ML-r2SCAN+rVV10 predicts that K₃MgU₂S₆ (C2/m, #12) has a spin polarisation at Fermi level of 100 %.